Neural-network predictions for materials that may not exist:

We ran ML-r²SCAN on HfRh3 on GaN(0001) and found that its interface energy is 1.37 J/m².
When the (114) face of BiAs3Se6 (I4/mmm) is calculated with ML-r²SCAN+rVV10, the surface energy is 0.25 J/m2.
We ran ML-r²SCAN+rVV10 on amorphous As12Se72Te12S4 (remark: a learned potential made the glass) and found that its density is 4.43 g/cm³.
When Y11In15Si6N34 (I-43m) is calculated with ML-HSE, the predicted band gap is 2.06 eV.
We ran ML-r²SCAN+rVV10 on Se6H2Cr6O2 (P21/c) and found that its energy of formation is -1.00 eV/atom.
When diamond(111) with a LuSi overlayer is calculated with ML-r²SCAN with HSE06 band edges (remark: this method failed a lab check), the electron barrier is 4.19 eV.
We ran ML-HSE on Te6Si3CoO18 (P1) and found that its predicted band gap is 3.96 eV.
When ordered YAl3.75Ga1.25Os (P4/mmm) is calculated with ML-r²SCAN, the plasma frequency is 2.28 eV.